Estimates from a network trained on simulations for known or invented materials (not simulated directly).

We ran ML-r²SCAN with HSE06 band edges on the B_Ge defect in hexagonal Be2GeON2 in #186 (remark: further charges may be stable) and found that its transition level below conduction band (0/-1) is 4.14 eV. When Na on Hf's site in NaScHf2S6 in P-31m is calculated with ML-HSE06 (remark: further charges may be stable), the transition level below conduction band (0/-1) is 1.84 eV. We ran ML-DD-RSH-CAM on the V_Si defect in monoclinic Si15H13F in #9 (remark: further charges may be stable) and found that its transition level below conduction band (0/-1) is 1.07 eV. We ran ML-HSE06 on the Mg_Al defect in rhombohedral Al2O3 in #167 (remark: further charges may be stable) and found that its transition level below conduction band (0/-1) is 6.90 eV.